silicon strontium oxynitride glass (Si0.91Sr0.09O0.975N0.623) by ML-r²SCAN (remark: a learned potential made the glass) => per-atom formation energy -2.1 eV/atom
amorphous Si94Mg6 oxynitride with 18% N by ML-r²SCAN (remark: a learned potential made the glass) => per-atom formation energy -2.5 eV/atom